Ge25S43Te32 glass
functional: ML-r2SCAN+rVV10
remark: a learned potential made the glass
mean number of nearest neighbours: 2.5

non-crystalline B25Co39Cr36
functional: ML-r²SCAN
remark: a learned potential made the glass
mean number of nearest neighbours: 12.1